Estimates for ideal, clean interfaces

Cmcm Zr3AlN(010) on P3121 BeF2(10-11) was studied in estimated r²SCAN+rVV10 (remark: this method failed a lab check: work of separation), where its ideal work of separation (W_sep) equals 1.29 J m⁻². Within estimated r²SCAN+rVV10, P63/mmc MnSb(10-10) on P4/mbm Ta3B2(100) is found to have an ideal work of separation (W_sep) of 2.99 J m⁻². Within estimated r²SCAN+rVV10, Pm-3n V3Sb(100) on Fm-3m LaH2(111) is found to have an ideal work of separation (W_sep) of 2.01 J m⁻². Ti2AlC (0001) (P63/mmc) on a Ga4GeO8 (001) (C2/m) substrate was studied in estimated r²SCAN+rVV10 (remark: this method failed a lab check: work of separation), where its ideal work of separation (W_sep) equals 4.26 J m⁻². I-4 Ti3Ge(110) on Pm-3m TbZn(100) was studied in estimated r²SCAN+rVV10, where its ideal work of separation (W_sep) equals 3.16 J m⁻². Nb3Te4 (10-10) (P63/m) on a ZnAl2Se4 (100) (I-4) substrate was studied in estimated r²SCAN+rVV10 (remark: this method failed a lab check: work of separation), where its ideal work of separation (W_sep) equals 0.75 J m⁻². Nb3Pt (111) (Pm-3n) on a BaGeF6 (11-20) (R-3m) substrate was studied in estimated r²SCAN+rVV10 (remark: this method failed a lab check: work of separation), where its ideal work of separation (W_sep) equals 0.94 J m⁻². Within estimated r²SCAN+rVV10, P6/mmm LaCu2(10-11) on Pm-3m KMgF3(100) (remark: this method failed a lab check: work of separation) is found to have an ideal work of separation (W_sep) of 0.85 J m⁻². Nb (110) (Im-3m) on a Gd2BiO2 (103) (I4/mmm) substrate was studied in estimated r²SCAN+rVV10, where its ideal work of separation (W_sep) equals 2.62 J m⁻². Within estimated r²SCAN+rVV10, TaS3 (10-1) (P21/m) on a V2B3 (010) (Cmcm) substrate is found to have an ideal work of separation (W_sep) of 2.21 J m⁻². Nb6C5 (110) (C2/m) on a Ni2In3 (10-10) (P-3m1) substrate was studied in estimated r²SCAN+rVV10, where its ideal work of separation (W_sep) equals 3.29 J m⁻². P63/mmc Pt2B(10-10) on P-6m2 WN(10-12) was studied in estimated r²SCAN+rVV10, where its ideal work of separation (W_sep) equals 4.27 J m⁻². Within estimated r²SCAN+rVV10, YVO4 (100) (I41/amd) on a ZrO2 (111) (Fm-3m) substrate is found to have an ideal work of separation (W_sep) of 1.21 J m⁻². Within estimated r²SCAN+rVV10, a Pt (001) coating on KMgF3 (110) (cubic perovskite structure) (remark: this method failed a lab check: a work of adhesion's change between two substrates) is found to have a separation work of 0.55 J m⁻². Within estimated r²SCAN+rVV10, P21/c LaTaO4(001) on P4/nmm BiOF(001) is found to have an ideal work of separation (W_sep) of 0.8 J m⁻². Within estimated r²SCAN+rVV10, FePd (001) (P4/mmm) on a Ti2AlN (10-10) (P63/mmc) substrate is found to have an ideal work of separation (W_sep) of 3.67 J m⁻².